# Neural-network predictions for real and hypothetical materials (not first-principles results)

TiAl$_{2}$V$_{2}$Ge$_{2}$Au (space group P4/mmm) | ML-r²SCAN | ε″ (interband, 1 eV): 33.0
ZnIn$_{2}$Ni$_{3}$Au (space group P$\bar{1}$) | ML-r²SCAN | ε″ (interband, 1 eV): 25.8
TiHf$_{2}$C$_{2}$ (space group I4/mmm) | ML-r²SCAN | ε″ (interband, 1 eV): 20.3
Sc$_{2}$Ir$_{4}$ZnSi$_{3}$ (space group C2/m) | ML-r²SCAN | ε″ (interband, 1 eV): 26.8
Mg3IrBi intermetallic (space group Pmma) | ML-r²SCAN | ε″ (interband, 1 eV): 16.6
MgIn$_{12}$Sn$_{3}$ (space group P4/mmm) | ML-r²SCAN | ε″ (interband, 1 eV): 74
WNi$_{6}$Cu (space group P4/mmm) | ML-r²SCAN | ε″ (interband, 1 eV): 70
NbIr$_{5}$ (space group F$\bar{4}$3m) | ML-r²SCAN | ε″ (interband, 1 eV): 73
Ti$_{2}$Nb$_{5}$Ru (space group Pbam) | ML-r²SCAN | ε″ (interband, 1 eV): 40.2
AuF (space group P2$_{1}$/m) | ML-r2SCAN+rVV10 | ε″ (interband, 1 eV): 2.67
AgMg$_{2}$Al$_{9}$ (space group P4/mmm) | ML-r²SCAN | ε″ (interband, 1 eV): 63
Ag$_{22}$Cd$_{17}$S$_{8}$ (space group P$\bar{4}$m2) | ML-r2SCAN+rVV10 | ε″ (interband, 1 eV): 22.2
La$_{2}$Zn$_{3}$In$_{5}$ (space group Pmma) | ML-r²SCAN | ε″ (interband, 1 eV): 48.1
Sr$_{3}$Si$_{8}$ (space group Immm) | ML-r²SCAN | ε″ (interband, 1 eV): 30.6
Co$_{15}$AgB$_{16}$ (space group Cm) | ML-r²SCAN | ε″ (interband, 1 eV): 36.7
La$_{4}$SnTaTe$_{2}$ (space group P2/m) | ML-r2SCAN+rVV10 | ε″ (interband, 1 eV): 15.3
NaPt$_{2}$Au (space group P4/mmm) | ML-r²SCAN | ε″ (interband, 1 eV): 29.8
Tm$_{2}$Ni$_{2}$Al (space group Immm) | ML-r²SCAN | ε″ (interband, 1 eV): 33.4
La4Ta3NbCu9Pt5 (space group Cmcm) | ML-r²SCAN | ε″ (interband, 1 eV): 38.6
ScVRhAl (space group F-43m) | ML-r²SCAN | ε″ (interband, 1 eV): 20.1
Dy$_{4}$Bi$_{2}$AsSe (space group R3) | ML-r2SCAN+rVV10 | ε″ (interband, 1 eV): 4.81
Ti2V2InCuAs2 (space group P-6m2) | ML-r²SCAN | ε″ (interband, 1 eV): 33.1
La2Mg7Ga12 (space group P-6) | ML-r²SCAN | ε″ (interband, 1 eV): 57
Al$_{2}$RuPt (space group P4/mmm) | ML-r²SCAN | ε″ (interband, 1 eV): 19.4
ZrNi$_{4}$Ga (space group F$\bar{4}$3m) | ML-r²SCAN | ε″ (interband, 1 eV): 45.5
BaCaAg$_{2}$Ge$_{2}$ (space group C2/m) | ML-r²SCAN | ε″ (interband, 1 eV): 14.4
Ca$_{2}$NiAsN (space group P4/mmm) | ML-r²SCAN | ε″ (interband, 1 eV): 4.16
MoCo$_{3}$Ni$_{12}$ (space group P4/mmm) | ML-r²SCAN | ε″ (interband, 1 eV): 66
La6Hf2Ge8Mo5P6 (space group Cmmm) | ML-r²SCAN | ε″ (interband, 1 eV): 20.7
CaPtTe$_{4}$ (space group P2/m) | ML-r2SCAN+rVV10 | ε″ (interband, 1 eV): 19.4
Nb$_{3}$Zn$_{4}$Ag$_{3}$Bi$_{4}$ (space group P3m1) | ML-r²SCAN | ε″ (interband, 1 eV): 28.0
Zr3Ag (space group Pmma) | ML-r²SCAN | ε″ (interband, 1 eV): 49.6